Within ML-r²SCAN, Pd2Sb3Te (No. 4) is found to have an incompressibility of 90 GPa.

Within ML-r²SCAN, Al5Ni2As (No. 55) is found to have a predicted energy band gap of 0.00 eV.

The (001) surface of Ag2CaGeSe4 (No. 111) was studied in ML-r²SCAN, where its ionization potential (IP) equals 5.46 eV.

TaIr3(100) [Pm-3m] with an Al(100) [Fm-3m] overlayer was studied in ML-r2SCAN+rVV10 (remark: this method failed a lab check), where its work of interfacial separation equals 6.02 J/m².

Within ML-r²SCAN, the (210) surface of WNi7Zn6 (No. 221) is found to have a work function φ of 4.51 eV.

Within ML-r²SCAN, Al6TmPd5 (No. 65) is found to have an intraband plasma frequency of 5.32 eV.

a-Ti–Mg–O–N (33.8 at.% Ti, 8.5 at.% Mg, 20.8 at.% O and 36.9 at.% N) was studied in ML-r2SCAN+rVV10 (remark: a learned potential made the glass), where its formation energy E_f equals -2.11 eV atom⁻¹.

Si2N2O(110) [Cmc21] covered by Mg(0001) [P63/mmc], fit 4 was studied in ML-r2SCAN+rVV10 with HSE06 band edges (remark: this method failed a lab check), where its n-type Schottky barrier equals 3.38 eV.

Ta2O5(110) [C2/c] with a RbCl(110) [Fm-3m] overlayer was studied in ML-r2SCAN+rVV10 (remark: this method failed a lab check), where its work of interfacial separation equals 0.67 J/m².

Within ML-r²SCAN, a Hf2Pd/Si(110) stack is found to have a specific interface energy γi of 0.26 J/m².

IrRuMgSb (No. 216) was studied in ML-r²SCAN, where its intraband plasma frequency equals 2.91 eV.

Pt2Pd4Y6S21 (No. 14) (at 300 K) was studied in ML-r²SCAN, where its κ_lat without phonon-isotope scattering equals 2.54 W m-1 K-1.

crystalline IrN on a-ZrO2, with 2 O/nm² at the interface was studied in ML-r²SCAN (remark: a learned potential made the glass), where its unrelaxed work of separation equals 2.73 J/m².

Within ML-r2SCAN+rVV10 with HSE06 band edges, single-layer InSe on a Ti2CCl2 electrode (remark: this method failed a lab check) is found to have an n-type Schottky barrier of 0.70 eV.

Within ML-r²SCAN, BeMo on a-ZrO2 (remark: a learned potential made the glass) is found to have an unrelaxed work of separation of 3.04 J/m².

A dilute Co impurity in fcc gold was studied in ML-r²SCAN, where its solution enthalpy referenced to the pure solute element equals 0.64 eV.

The (100) surface of ordered Ba0.5Ca0.5H2 (No. 2) was studied in ML-r²SCAN, where its ionization potential (IP) equals 4.81 eV.

Within ML-r2SCAN+rVV10 and HSE06, P3MnGaSe7 (No. 173) is found to have an ε∞ of 6.79.

The N(O) defect in strontium molybdate (SrMoO4) (No. 88) was studied in ML-HSE06 (remark: further charges may be stable), where its trap level Et − Ev (0/+) equals 2.03 eV.

the interface of GaAs1−xSbx (x = 0.75) with In0.6875Ga0.3125As0.625Sb0.375, pseudomorphic on GaSb(110) was studied in ML-HSE06 + SOC (remark: this method failed a lab check), where its conduction-band offset (second layer minus the first layer) equals -0.31 eV.

Within ML-r2SCAN+U, the (100) surface of Zr2Ca3O7 (No. 36) (from the bulk band edges) is found to have an ionization potential (IP) of 5.03 eV.

Within ML-r2SCAN+rVV10, PtBa3S2 (No. 71) is found to have a hole effective mass mp* of 0.97 mₑ.

Ti5S (Cmcm) was studied in ML-r2SCAN+rVV10, where its predicted energy band gap equals 0.00 eV.

Within ML-r2SCAN+rVV10, C7H8CuIN2B2 (No. 2) is found to have a hole effective mass mp* of 7.7 mₑ.